Machine-learning estimates, not calculations

Q: What does surrogate r2SCAN give for Mg(i)^+2 in SiC in P63mc (4H)?
A: The long-range migration barrier is 2.21 eV.

Task: estimate the ML-predicted r2SCAN result for Al atom at an interstitial site in charge state 0 in ZnSe in F-43m (zinc-blende).
Answer: diffusion barrier 1.04 eV

Q: What does ML-HSE06 give for palladium migration by the interstitial mechanism in Al2O3 in R-3c (corundum, charge +3)?
A: The energy barrier for diffusion (excluding formation) is 3.16 eV.

Task: estimate the ML-r2SCAN result for Ni_i^+1 in Y2O3 (bixbyite).
Answer: hopping barrier for long-range diffusion 0.93 eV